compound, symmetry, case, theory, remark, result
CuAlTe2(110) [I-42d] covered by Sr2NI(10-14) [R-3m], -, -, ML-r2SCAN+rVV10 with HSE06 band edges, -, valence offset (film less substrate) -0.48 eV
bilayer MnTe2, -, -, ML-r2SCAN+rVV10, this method failed a lab check, work of separation 0.384 J/m²
Ca2BeSiF2, "P63/mmc, no. 194", -, ML-DFT-r2SCAN, -, electronic permittivity 6.99
YTaN3, "P4332, no. 212", -, ML-DFT-r2SCAN, -, electronic permittivity 9.6
As–Se glass (52 at.% As and 48 at.% Se), -, -, an ML model of a learned potential, -, density 4.28 g/cm³
TiTaPd4, "P4/mmm, no. 123", -, ML-DFT-r2SCAN, -, bulk modulus 197 GPa
"β-Ga0.75Al1.25O3/β-Al0.25In0.25Ga1.5O3 heterojunction, strained to β-Ga2O3 (001)", -, -, an ML model of a dielectric-dependent hybrid with spin–orbit coupling, this method failed a lab check, electron barrier from the first layer into the second -1.09 eV
"film of Sb3Pd on a-HfSiO4, with 2 interfacial O atoms per nm²", -, -, ML-DFT-r2SCAN, a learned potential made the glass; this method failed a lab check, effective work function 5.10 eV
ScIr4B, "P6/mmm, no. 191", -, ML-DFT-r2SCAN, -, bulk modulus 270 GPa
ordered Ba0.4Sr0.6Hf0.6Ti0.4In2O6, "P3m1, no. 156", 300 K, ML-DFT-r2SCAN, -, isotopically pure lattice thermal conductivity 2.46 W/(m K)
"P-4m2 HgCdTe2(100) [zincblende (110)] on Pnma Sb2Se3(101), fit 2", -, -, ML-r2SCAN+rVV10, this method failed a lab check, work of separation 0.23 J/m²
Mg4TaNb2Zn2N9, Cmc21, -, ML-DFT-r2SCAN, -, estimated band gap 2.65 eV
Cs6Ge3Cl16F4, "C2, no. 5", -, ML-r2SCAN+rVV10, -, formation energy -1.90 eV/atom
H6C17Br2N3Cl6F, P1, -, ML-r2SCAN+rVV10, -, hole mass 5.5 m_e
TiCrAs, P-62m, -, ML-DFT-PBEsol, -, estimated band gap 0.00 eV
"In0.375Al0.375Ga0.25As/AlP heterojunction, strained to GaAs0.5625Sb0.4375 (001)", -, -, ML-HSE06 with spin–orbit coupling, this method failed a lab check, hole barrier from the first layer into the second 0.48 eV
ZnFe2ZrO6, P1, -, ML-r2SCAN+U, -, formation energy -2.27 eV/atom
Sr3V5O12(211) surface, "Ia-3d, no. 230", -, ML-DFT-r2SCAN, -, work function 3.40 eV
Cu5Sn2, Pnma, (101) surface, ML-DFT-r2SCAN, -, work function 4.49 eV
VS2/ML PtSe2 contact, -, -, ML-r2SCAN+rVV10 with HSE06 band edges, this method failed a lab check, electron barrier 1.23 eV
"SrZrO3/K0.5Na0.5Ta0.5Nb0.5O3 heterojunction, strained to SrHf0.5Ti0.5O3 (001)", -, -, an ML model of a dielectric-dependent hybrid with spin–orbit coupling, this method failed a lab check, hole barrier from the first layer into the second -0.49 eV
a-Hf0.8Zr0.2O1.22N0.52 gate dielectric on 4H-SiC, -, -, ML-r2SCAN with hybrid band edges, a learned potential made the glass; this method failed a lab check, electron barrier 0.04 eV
a-Hf0.5Zr0.5O1.45N0.36 gate dielectric on GaN, -, -, ML-r2SCAN with hybrid band edges, a learned potential made the glass; this method failed a lab check, electron barrier 1.01 eV
NiSi2(110)/ML Sb2Te3 contact, -, -, ML-r2SCAN+rVV10 with HSE06 band edges, this method failed a lab check, electron barrier -0.12 eV